Within ML-r²SCAN, the interchange of one Sc atom and one Zr atom in Sc2ZrC2 (#71) (charge: 0) is found to have an E_f (close antisite pair) of 0.08 eV. Within ML-r2SCAN and HSE06, LiCa2Fe2N3 (C2/c) is found to have a static relative permittivity of 15.1. amorphous Ca67W33 oxide was studied in ML-r2SCAN+rVV10 (remark: a learned potential made the glass), where its energy of formation from the elements equals -2.90 eV per atom. PdUSe3 (#62) was studied in ML-r²SCAN, where its predicted bandgap equals 0.04 eV. monolayer α-In2Se3 (tetrahedral In down)/Ti3C2Cl2 was studied in ML-r2SCAN+rVV10, where its work of separation without relaxation equals 0.22 J/m^2. Within ML-r²SCAN, Na2CsMnH6 (#14) is found to have a predicted bandgap of 0.65 eV. A (001)-oriented surface of Zn4Y3Cr2V3O16 (#3) was studied in ML-r²SCAN, where its ionisation energy equals 3.69 eV. Within ML-r2SCAN+rVV10, from the Fermi surface, Ag2VZn2 (I4/mmm) is found to have a mean plasma frequency of 4.85 eV.